Surrogate-model predictions

ML-estimated r2SCAN+rVV10 run on Fm-3m DyH2(111) on top of P-3m1 ZrTe2(0001) finished: work of separation (WoS) = 0.89 J/m2
ML-estimated r2SCAN+rVV10 run on P63/mmc Cd(0001) on P63mc Ru7B3(0001) finished: work of separation (WoS) = 2.93 J/m2
ML-estimated r2SCAN+rVV10 run on P-6m2 WC(10-11) on top of P-42_1c Pd4S(110) finished: work of separation (WoS) = 4.53 J/m2
ML-estimated r2SCAN+rVV10 run on Pm-3m TiIr3(110) on top of P-3m1 Ni2In3(0001) finished: work of separation (WoS) = 3.86 J/m2
ML-estimated r2SCAN+rVV10 run on Pbcn FeAl3Si2(100) on top of Fd-3m NdMg2(100) finished: work of separation (WoS) = 2.26 J/m2
ML-estimated r2SCAN+rVV10 run on I4/mcm Ta5Si3(110) on top of P-3m1 TiTe2(0001) finished: work of separation (WoS) = 1.82 J/m2
ML-estimated r2SCAN+rVV10 run on P21/c Pt5Se4(001) on P4/mmm MnGa(001) finished: work of separation (WoS) = 2.56 J/m2
ML-estimated r2SCAN+rVV10 run on Pm-3n V3Sn(110) on top of Fm-3m Pb(110) finished: work of separation (WoS) = 2.96 J/m2
ML-estimated r2SCAN+rVV10 run on Fm-3m Cu(100) on top of Pm-3m Sr3SnO(110) finished: work of separation (WoS) = 1.17 J/m2
ML-estimated r2SCAN+rVV10 run on Pm-3m TlBr(110) on Pm-3m KTaO3(110) finished: work of separation (WoS) = 0.84 J/m2
ML-estimated r2SCAN+rVV10 run on P-62m TaN(11-20) on top of I4/mcm Zr2Si(001) finished: work of separation (WoS) = 4.52 J/m2
ML-estimated r2SCAN+rVV10 run on Fm-3m Ni(110) on top of F-43m CdSe(100) (remark: this method failed a lab check: work of separation) finished: work of separation (WoS) = 1.77 J/m2
ML-estimated r2SCAN+rVV10 run on I-42d ZnGeAs2(101) on top of P4_2/mnm MnO2(110) finished: work of separation (WoS) = 1.15 J/m2
ML-estimated r2SCAN+rVV10 run on Fm-3m LuS(100) on Pm-3m BaSnO3(100) (remark: this method failed a lab check: work of separation) finished: work of separation (WoS) = 3.1 J/m2
ML-estimated r2SCAN+rVV10 run on I4/mcm Ni2B(110) on top of F-43m BP(110) (remark: this method failed a lab check: work of separation) finished: work of separation (WoS) = 3.11 J/m2
ML-estimated r2SCAN+rVV10 run on P6/mmm LaZn5(11-21) on top of R-3 NiTiO3(10-11) (remark: this method failed a lab check: work of separation) finished: work of separation (WoS) = 1.49 J/m2
ML-estimated r2SCAN+rVV10 run on Pm-3m TbMg(111) on Fm-3m SrSe(100) (remark: this method failed a lab check: work of separation) finished: work of separation (WoS) = 0.92 J/m2
ML-estimated r2SCAN+rVV10 run on P4/mmm FePt(101) on P63mc ZnO(10-10) (remark: this method failed a lab check: work of separation) finished: work of separation (WoS) = 1.37 J/m2
ML-estimated r2SCAN+rVV10 run on Ibam SiSe2(110) on top of Cmcm Ta3N5(001) finished: work of separation (WoS) = 0.4 J/m2
ML-estimated r2SCAN+rVV10 run on P6_3/mmc Nb2GaC(0001) on top of I4/mcm Co2B(110) finished: work of separation (WoS) = 5.24 J/m2
ML-estimated r2SCAN+rVV10 run on P6_3/mcm Zr5Si3(0001) on top of Pm-3m Pd3Sn(100) finished: work of separation (WoS) = 4.4 J/m2
ML-estimated r2SCAN+rVV10 run on R-3 CaSnO3(10-14) on top of Pbam Bi2Al4O9(100) finished: work of separation (WoS) = 0.5 J/m2
ML-estimated r2SCAN+rVV10 run on Ni(111)/HfSi(210) (FeB structure) stack (remark: this method has passed no lab check, and failed one on pairs that react) finished: interfacial cleavage energy = 3.97 J/m2
ML-estimated r2SCAN+rVV10 run on P4/nmm ZrSiS(001) on P63mc InN(0001)B (remark: this method failed a lab check: work of separation) finished: work of separation (WoS) = 1.01 J/m2